Compound, Symmetry, Functional, Electronic polarizability αe [Å³ per formula unit]
gadolinium aluminum oxide (Gd3AlO6), R-3, ML-HSE06, 14.9
CoNi2H2N8O10, C2/m, ML-HSE06, 26.5
cesium sodium cobalt hydride (Cs2NaCoH6), P-3m1, ML-HSE06, 16.1
scandium zirconium nitride (ScZr3N5), Pnma, ML-r2SCAN, 19.6